Crystal & Symmetry & Functional & ΔH_f [eV/atom] \\
\hline
C6H7N3O2 & P21/c & ML-r2SCAN+rVV10 & -0.2 \\
BaRa3Sr20Te24 & C2/m & ML-r2SCAN+rVV10 & -2.0 \\